Approximate values: calculated results with some random noise added.

Evaluating the transition level above valence band (0/-1) for a beryllium-on-boron substitution complexed with a beryllium-on-boron substitution in zincblende boron nitride (remark: a level of Be_B–Be_B(0) may be missing) with approximate PBE0 gives about 0.56 eV.
Modelling a beryllium-on-silicon substitution complexed with a nitrogen-on-carbon substitution in 4H-carborundum with approximate DFT-HSE06, one finds that the transition level above valence band (0/-1) is 0.42 eV.
The transition level above valence band (+1/0) obtained with approximate DFT-r2SCAN for an aluminum monovacancy complexed with an oxygen monovacancy in α-aluminum(III) oxide is about 0.54 eV.
Estimated transition level above valence band (+1/0) for substitutional arsenic complexed with substitutional carbon in alpha-germanium (approximate DFT-HSE06): 0.2 eV.
The short answer is that the approximate DFT-r2SCAN transition level above valence band (-1/-2) for a cadmium-on-gallium substitution complexed with a zinc-on-gallium substitution in wurtzite gallium mononitride is about 0.8 eV.
In approximate PBE0, the transition level above valence band (-1/-3) associated with a barium-on-hafnium substitution complexed with an yttrium-on-hafnium substitution in monoclinic hafnium(IV) oxide (remark: Ba_Hf–Y_Hf(-1) has rearranged away from the named sites; the host may rearrange around Ba_Hf–Y_Hf(-1)) is 2.39 eV.
Turning to an oxygen monovacancy complexed with an oxygen monovacancy in indium gallium zinc oxide (P2/m, no. 10, an ordered alloy) (remark: v_O–v_O(+4) may not be converged), the approximate DFT-HSE06 transition level above valence band (+4/+2) amounts to 1.78 eV.
With the approximate DFT-HSE06 functional, the transition level above valence band (+1/0) for a phosphorus-on-silicon substitution complexed with a germanium monovacancy in zincblende SiGe (an ordered alloy) (remark: P_Si–v_Ge(+1) can rearrange into a lower defect; P_Si–v_Ge(0) can rearrange into a lower defect; at or just beyond a band edge in HSE06) works out to about 0.09 eV.
This section concerns interstitial H next to interstitial O in bixbyite In2O3 (Ia-3), whose transition level above valence band (+2/+1) in approximate PBE0 is about 1.13 eV.
Within the approximate DFT-r2SCAN approximation, the transition level above valence band (+2/0) for a nitrogen-on-phosphorus substitution complexed with a phosphorus-on-indium antisite defect in cubic indium monophosphide (F-43m, no. 216) takes the value about 0.45 eV.
Applied to a vacancy of Be next to a vacancy of Be in wurtzite BeO (P63mc) (remark: v_Be–v_Be(-3) may not be converged; v_Be–v_Be can rearrange into a lower defect), approximate DFT-r2SCAN gives the transition level above valence band (-2/-3) as 2.67 eV.
At the approximate DFT-HSE06 level, the transition level above valence band (+1/-2) for an oxygen monovacancy complexed with a titanium monovacancy in anatase (titanium(IV) oxide) (remark: the host may rearrange around v_O–v_Ti(+1)) is 1.2 eV.
The short answer is that the approximate DFT-HSE06 transition level above valence band (0/-1) for a barium-on-hafnium substitution complexed with a fluorine interstitial defect in m-hafnium(IV) oxide (remark: Ba_Hf–F_i can rearrange into a lower defect) is 1.31 eV.
Turning to a lithium-on-aluminum substitution complexed with a zinc-on-aluminum substitution in wurtzite aluminium nitride (P63mc, no. 186), the approximate DFT-HSE06 transition level above valence band (+1/0) amounts to about 0.08 eV.
If you need the transition level above valence band (+1/0) for Mg on Si's site next to Si on N's site in beta-Si3N4 (P63/m), approximate DFT-r2SCAN gives 2.25 eV.
For a system consisting of a silicon monovacancy complexed with a hydrogen interstitial defect in 4H-carborundum (remark: v_Si–H_i can rearrange into a lower defect), the approximate DFT-HSE06 transition level above valence band (0/-1) is 0.80 eV.
Result for an oxygen-on-nitrogen substitution complexed with an oxygen interstitial defect in β-trisilicon tetranitride (P63/m, no. 176), approximate PBE0 level, transition level above valence band (-1/-3): about 5.79 eV.
